{"compound": "TaSb₅Mo₂", "space_group": "I4/mmm", "method": "ML-r2SCAN meta-GGA", "daylight transmission at 10 nm thickness [%]": 15.0}